Machine-learning estimates:

According to ML-DFT-r2SCAN, Y4ScGaAl2O12 (R-3) has an ε(0) of 21.8.